Machine-learning estimates, not calculations

formula, space group, system, theory, result
molybdenite (molybdenum disulphide), P63/mmc, C substituting for Mo neighboring Mg substituting for Mo, ML-predicted HSE, complex binding energy for C_Mo⁰ + Mg_Mo⁰ -> (C_Mo–Mg_Mo)⁰ (> 0 is attractive) 1.31 eV
rhombohedral perovskite LAO, -, Be substituting for La neighboring an O vacancy, surrogate HSE, complex binding energy for Be_La⁰ + V_O²⁺ -> (Be_La–V_O)²⁺ (> 0 is attractive) 0.84 eV